Machine-learning estimates, not calculations

Ge2As2Te5(0001)/Mg2NF(101) interface
functional: ML-estimated r²SCAN+rVV10
interface separation energy: 0.44 J/m^2

Sc2Te3(001)/PtAs2(110) interface
functional: ML-estimated r²SCAN+rVV10
interface separation energy: 1.07 J/m^2